Task: estimate the ML-r2SCAN meta-GGA result for Y3Cu33Ag11Sn in #123.
Answer: resistivity times mean free path along best axis 12.4 ×10⁻¹⁶ Ω m²

Q: What does ML-r2SCAN+U give for NiLaMn2O6 in Pmn21?
A: The magnetisation is 0.753 T.

Task: estimate the ML-r2SCAN+U shifted to the HSE06 gap result for Ba2NbPuO6 in #137.
Answer: estimated onset above band gap 0.132 eV

Q: What does ML-r2SCAN+U give for La2MgPtO6 in P21/c?
A: The Debye temperature of the mean phonon frequency is 627 K.

Task: estimate the ML-r2SCAN meta-GGA result for Ti6Ni7 in #139.
Answer: largest spin moment within a sphere 0.50 μB

Task: estimate the ML-r2SCAN meta-GGA result for Mo2VO5 in #2.
Answer: volume 11.4 Å³ per atom

Q: What does ML-r2SCAN meta-GGA give for Ga8SbN7 in F-43m?
A: The strongest infrared line is 466 cm-1.

Q: What does ML-r2SCAN meta-GGA give for Co2Ni2Te2AsP3 in #5?
A: The elastic constant (C66) is 79.0 GPa.

Q: What does ML-r2SCAN meta-GGA give for Zr3Zn in #166?
A: The interband ε2 (3 eV) is 15.7.

Task: estimate the ML-r2SCAN meta-GGA result for Pd9Bi2Te2 in I-4m2.
Answer: cohesive energy 3.79 eV/atom

Q: What does ML-r2SCAN+U shifted to the HSE06 gap give for Mg2Te4O11 in C2/c?
A: The onset of direct absorption at 1 per μm is 4.27 eV.

Q: What does ML-r2SCAN meta-GGA give for SnTiCu4Zn2 in #123?
A: The states at the Fermi level is 0.309 per eV per atom.

Task: estimate the ML-r2SCAN meta-GGA result for Y3Ag2Au4 in #12.
Answer: elastic constant (C66) 30.4 GPa

Q: What does ML-r2SCAN+rVV10 shifted to the HSE06 gap give for C6H14Mo3N2O6 in #18?
A: The estimated onset above band gap is 0.054 eV.

Task: estimate the ML-r2SCAN with HSE06 band edges result for v_Ti in Ho2Ti4O11 in #15 (at the allowed chemical potentials that minimize its formation energy) (remark: further charges may be stable).
Answer: formation energy with Fermi level at valence band top (charge +1) 4.33 eV

Q: What does ML-r2SCAN meta-GGA give for Ta3Al2Te in P-3m1?
A: The cohesive energy is 5.75 eV/atom.